1. a-ZrO2 with a Hf3Ta overlayer: ML-DFT (r2SCAN) (remark: a learned potential made the glass) unrelaxed W_sep 4.5 J/m2
2. a-ZrO2 with a NiY overlayer: ML-DFT (r2SCAN) (remark: a learned potential made the glass) unrelaxed W_sep 3.7 J/m2
3. a-Al2O3 with a largely disordered Zr3Ni overlayer, with 4.5 interfacial O atoms per nm²: ML-DFT (r2SCAN) (remark: a learned potential made the glass) unrelaxed W_sep 3.2 J/m2
4. crystalline Mo3VN4 on amorphous Al2O3 with 4.5 O/nm² between them: ML-DFT (r2SCAN) (remark: a learned potential made the glass) unrelaxed W_sep 2.8 J/m2
5. AlNb on amorphous ZrO2: ML-DFT (r2SCAN) (remark: a learned potential made the glass) unrelaxed W_sep 2.3 J/m2
6. largely disordered W on amorphous ZrO2 with 7 O/nm² between them: ML-DFT (r2SCAN) (remark: a learned potential made the glass) unrelaxed W_sep 3.0 J/m2
7. crystalline Cu on amorphous ZrO2 with 4.5 O/nm² between them: ML-DFT (r2SCAN) (remark: a learned potential made the glass) unrelaxed W_sep 2.7 J/m2
8. Re3Zr on amorphous HfO2 with 4.5 O/nm² between them: ML-DFT (r2SCAN) (remark: a learned potential made the glass) unrelaxed W_sep 3.6 J/m2
9. a-HfO2 with an Al3Ti overlayer: ML-DFT (r2SCAN) (remark: a learned potential made the glass) unrelaxed W_sep 2.0 J/m2
10. Cd3Pt on amorphous ZrO2: ML-DFT (r2SCAN) (remark: a learned potential made the glass) unrelaxed W_sep 0.7 J/m2
11. a-HfO2 with an InW overlayer, with 2 interfacial O atoms per nm²: ML-DFT (r2SCAN) (remark: a learned potential made the glass) unrelaxed W_sep 1.5 J/m2
12. a-HfO2 with a RhZr overlayer: ML-DFT (r2SCAN) (remark: a learned potential made the glass) unrelaxed W_sep 3.2 J/m2